Approximate values from a learned model for materials that may not exist (not first-principles results).

## P6₃/mmc Zr(0001)/Pnma GeSe(100) interface
ML-r²SCAN+rVV10 with HSE06 band edges results
remark: this method failed a lab check
barrier height ΦBn: 0.37 eV

## Fd3̄m YRh₂(110)/I4/mmm Ba₂SnO₄(001) interface
ML-r²SCAN+rVV10 with HSE06 band edges results
remark: this method failed a lab check
barrier height ΦBn: 0.59 eV

## Fm-3m Ag(111) on Fm-3m NaBr(100), fit 2
ML-r²SCAN+rVV10 with HSE06 band edges results
remark: this method failed a lab check
barrier height ΦBn: 2.12 eV

## Fm-3m Pt(111) on R-3m RbNdO2(0001)
ML-r²SCAN+rVV10 with HSE06 band edges results
remark: this method failed a lab check; 4f levels left out
barrier height ΦBn: 4.09 eV

## P4₂/mnm IrO₂(110)/F4̄3m AlAs(110) interface
ML-r²SCAN+rVV10 with HSE06 band edges results
remark: this method failed a lab check
barrier height ΦBn: 1.19 eV

## C2/c Ta₆S(101̄)/I4/mmm RbO₂(001) interface
ML-r²SCAN+rVV10 with HSE06 band edges results
remark: this method failed a lab check
barrier height ΦBn: 0.98 eV

## Fm-3m Cu(100) on I-42m Cu2CdSnTe4(001)
ML-r²SCAN+rVV10 with HSE06 band edges results
remark: this method failed a lab check
barrier height ΦBn: 0.15 eV

## I4/mmm TiGa₃(001)/R3̄c GaBO₃(101̄4) interface
ML-r²SCAN+rVV10 with HSE06 band edges results
remark: this method failed a lab check
barrier height ΦBn: 1.82 eV

## P4/nmm ZrSiS(001)/P3̄m1 HfSe₂(0001) interface
ML-r²SCAN+rVV10 with HSE06 band edges results
remark: this method failed a lab check
barrier height ΦBn: 0.24 eV

## P4/mmm MnPd(001)/Pnma Sr₃SiO(100) interface
ML-r²SCAN+rVV10 with HSE06 band edges results
remark: this method failed a lab check
barrier height ΦBn: 0.75 eV

## P63/mmc Ru(10-11) on F-43m BeSe(110)
ML-r²SCAN+rVV10 with HSE06 band edges results
remark: this method failed a lab check
barrier height ΦBn: 1.33 eV

## C2/m TaSb₂(101̄)/Fm3̄m BaO(100) interface
ML-r²SCAN+rVV10 with HSE06 band edges results
remark: this method failed a lab check
barrier height ΦBn: 1.95 eV

## Pmmn Ag3Sn(001) on Cm InGa3N4(010) [wurtzite (11-20)]
ML-r²SCAN+rVV10 with HSE06 band edges results
remark: this method failed a lab check
barrier height ΦBn: 0.49 eV

## I4/mmm VNi₃(001)/I4₁/amd TiO₂(101) interface
ML-r²SCAN+rVV10 with HSE06 band edges results
remark: this method failed a lab check
barrier height ΦBn: 0.14 eV

## I4/mcm Ta₂B(001)/Pa3̄ SrN₂O₆(100) interface
ML-r²SCAN+rVV10 with HSE06 band edges results
remark: this method failed a lab check
barrier height ΦBn: 1.13 eV

## P6/mmm TaB₂(101̄1)/Cc Cu₂GeS₃(010) interface
ML-r²SCAN+rVV10 with HSE06 band edges results
remark: this method failed a lab check
barrier height ΦBn: 0.38 eV

## I4/mmm In(110) on P21/c La2SiO5(100), fit 2
ML-r²SCAN+rVV10 with HSE06 band edges results
remark: this method failed a lab check
barrier height ΦBn: 2.33 eV

## I4/mmm Pt2Si(112) on P-4m2 Ga2AsP(100) [zincblende (110)]
ML-r²SCAN+rVV10 with HSE06 band edges results
remark: this method failed a lab check
barrier height ΦBn: 1.02 eV

## Pm3̄m SrTl(110)/I4mm Pb₂ZrTiO₆(100) [perovskite (110)] interface
ML-r²SCAN+rVV10 with HSE06 band edges results
remark: this method failed a lab check
barrier height ΦBn: 0.58 eV

## Cmcm YGe(001) on P63/mmc Li3As(10-11)
ML-r²SCAN+rVV10 with HSE06 band edges results
remark: this method failed a lab check
barrier height ΦBn: 0.00 eV

## P3̄m1 TiTe₂(0001)/C2/m Al₂O₃(100) interface
ML-r²SCAN+rVV10 with HSE06 band edges results
remark: this method failed a lab check
barrier height ΦBn: 3.70 eV

## Im3̄m Nb(110)/Fdd2 Sr₃P₄(010) interface
ML-r²SCAN+rVV10 with HSE06 band edges results
remark: this method failed a lab check
barrier height ΦBn: 0.47 eV

## Fm3̄m GdSb(100)/P4/nmm LaOCl(001) interface
ML-r²SCAN+rVV10 with HSE06 band edges results
remark: this method failed a lab check; 4f levels left out
barrier height ΦBn: 1.38 eV

## P6₃/mmc Ti(101̄0)/P6₃/mmc WSe₂(0001) interface
ML-r²SCAN+rVV10 with HSE06 band edges results
remark: this method failed a lab check
barrier height ΦBn: 0.62 eV